Values estimated by a neural network for possibly hypothetical materials

Calculations on Cs2NiF4 in C2/m with ML-DFT-r2SCAN (remark: without LO-TO splitting) yield an ω_max(Γ) of 445 cm^-1.
With ML-r2SCAN+rVV10, we obtain for Sr3Y2P4 in Pnnm (remark: without LO-TO splitting) an ω_max(Γ) of 320 cm^-1.
With ML-DFT-r2SCAN, we obtain for Cu2InGaSe4 in Pmn2_1 (remark: without LO-TO splitting) an ω_max(Γ) of 248 cm^-1.
With ML-DFT-r2SCAN, we obtain for Mg2Ge2As3B in C2 (remark: without LO-TO splitting) an ω_max(Γ) of 667 cm^-1.
With ML-DFT-HSE06, we obtain for GdY17Ga6O36 in Cm (remark: without LO-TO splitting) an ω_max(Γ) of 693 cm^-1.
Calculations on zinc ferrite in Fd-3m with ML-r2SCAN+U (remark: without LO-TO splitting) yield an ω_max(Γ) of 665 cm^-1.
With ML-r2SCAN+rVV10, we obtain for InGa2As3 in Cc (remark: without LO-TO splitting) an ω_max(Γ) of 263 cm^-1.
Calculations on Ce5Te4 in I4/m with ML-DFT-r2SCAN (remark: without LO-TO splitting) yield an ω_max(Γ) of 147 cm^-1.
Calculations on titanium monoxide in C2/c with ML-DFT-r2SCAN (remark: without LO-TO splitting) yield an ω_max(Γ) of 545 cm^-1.
Calculations on NaErFeSeS3 in I4_1md with ML-DFT-r2SCAN (remark: without LO-TO splitting) yield an ω_max(Γ) of 356 cm^-1.
With ML-DFT-r2SCAN, we obtain for La2GeP in Cmcm (remark: without LO-TO splitting) an ω_max(Γ) of 256 cm^-1.
With ML-r2SCAN+rVV10, we obtain for Hg2ZnTe3 in Imm2 (remark: without LO-TO splitting) an ω_max(Γ) of 169 cm^-1.
With ML-r2SCAN+rVV10, we obtain for Mg2Sc3Bi4S in Ibam (remark: without LO-TO splitting) an ω_max(Γ) of 331 cm^-1.
With ML-DFT-r2SCAN, we obtain for SbH16C12 in Pa-3 (remark: without LO-TO splitting) an ω_max(Γ) of 3098 cm^-1.
Calculations on PbNi2Re2TeO14 in P3 with ML-r2SCAN+U (remark: without LO-TO splitting) yield an ω_max(Γ) of 958 cm^-1.
With ML-DFT-r2SCAN, we obtain for thulium nickel borocarbide in I4/mmm (remark: without LO-TO splitting) an ω_max(Γ) of 1335 cm^-1.
Calculations on SiRu4C5Se2 in Amm2 with ML-DFT-r2SCAN (remark: without LO-TO splitting) yield an ω_max(Γ) of 1295 cm^-1.
With ML-DFT-r2SCAN, we obtain for Zr2Ti3Si2Ge2 in Cmmm (remark: without LO-TO splitting) an ω_max(Γ) of 427 cm^-1.
With ML-DFT-r2SCAN, we obtain for Bi4Se5S in C2/m (remark: without LO-TO splitting) an ω_max(Γ) of 214 cm^-1.
With ML-r2SCAN+U, we obtain for CdVO3 in Pnma (remark: without LO-TO splitting) an ω_max(Γ) of 849 cm^-1.
Calculations on SrMg14Sc7Bi7O44 in R3 with ML-DFT-r2SCAN (remark: without LO-TO splitting) yield an ω_max(Γ) of 687 cm^-1.
Calculations on Tb6Sc2Ga2O15 in P2_1/c with ML-DFT-r2SCAN (remark: without LO-TO splitting) yield an ω_max(Γ) of 741 cm^-1.
With ML-r2SCAN+rVV10, we obtain for ZnPSO2 in Ama2 (remark: without LO-TO splitting) an ω_max(Γ) of 1091 cm^-1.
Calculations on YGaCrO6 in P-31c with ML-DFT-r2SCAN (remark: without LO-TO splitting) yield an ω_max(Γ) of 742 cm^-1.